Estimates for ideal, clean interfaces

When a film of orthorhombic RuB2(100) on cubic Ge(111) is calculated with estimated r2SCAN+rVV10 (remark: this method failed a lab check: work of separation), the work of separation is 2.2 J/m^2. When a film of orthorhombic ScAlN2(010) [wurtzite (10-10)] on monoclinic TiS3(001) is calculated with estimated r2SCAN+rVV10, the work of separation is 0.9 J/m^2. When a film of cubic TiTc(110) on cubic ThRh3(110) is calculated with estimated r2SCAN+rVV10, the work of separation is 4.6 J/m^2. When a film of cubic ZrRu(110) on rhombohedral TlBiTe2(0001) is calculated with estimated r2SCAN+rVV10 (remark: this method failed a lab check: work of separation), the work of separation is 1.6 J/m^2. We ran estimated r2SCAN+rVV10 on a film of cubic Co2FeAl(111) on cubic Nb(111) and found that its work of separation is 4.9 J/m^2. We ran estimated r2SCAN+rVV10 on a film of cubic NbRh3(110) on tetragonal FePd(101) and found that its work of separation is 4 J/m^2. When a film of trigonal Tm2O2S(0001) on hexagonal ZnO(0001)B is calculated with estimated r2SCAN+rVV10, the work of separation is 1.7 J/m^2. We ran estimated r2SCAN+rVV10 on a film of hexagonal LaCu2(0001) on rhombohedral Cr2O3(0001) (remark: this method failed a lab check: work of separation) and found that its work of separation is 2.9 J/m^2. When a film of hexagonal Mg(0001) on cubic MgAl2O4(110) is calculated with estimated r2SCAN+rVV10 (remark: this method failed a lab check: work of separation), the work of separation is 1 J/m^2. We ran estimated r2SCAN+rVV10 on a film of tetragonal NbAs(103) on rhombohedral Th3N4(0001) (remark: this method failed a lab check: work of separation) and found that its work of separation is 1.4 J/m^2. When a film of orthorhombic NiB(010) on orthorhombic Ti6Ge5(110) is calculated with estimated r2SCAN+rVV10, the work of separation is 3 J/m^2. We ran estimated r2SCAN+rVV10 on R32 Ni3Se2(10-11) on Pm-3m NbO(100) and found that its work of separation is 2.8 J/m^2.